| crystal | method | remark | effective work function (EWF) [eV] |
|---|---|---|---|
| crystalline MoTa/amorphous ZrO₂ stack, interfacial oxygen 2 nm⁻² | ML-r²SCAN | a learned potential made the glass; this method failed a lab check | 3.87 |
| MoTa/amorphous SiO₂ stack | ML-r²SCAN | a learned potential made the glass; this method failed a lab check | 4.01 |
| RuBe/amorphous Al₂O₃ stack | ML-r²SCAN | a learned potential made the glass; this method failed a lab check | 4.26 |
| Hf₃W/amorphous HfSiO₄ stack | ML-r²SCAN | a learned potential made the glass; this method failed a lab check | 3.91 |
| crystalline HfTiN₂/amorphous SiO₂ stack | ML-r²SCAN | a learned potential made the glass; this method failed a lab check | 3.30 |
| CdRu/amorphous SiO₂ stack | ML-r²SCAN | a learned potential made the glass; this method failed a lab check | 3.75 |
| La3Mo on amorphous HfO2 | ML-r²SCAN | a learned potential made the glass; this method failed a lab check | 3.28 |
| Re₃Pt/amorphous HfO₂ stack | ML-r²SCAN | a learned potential made the glass; this method failed a lab check | 4.35 |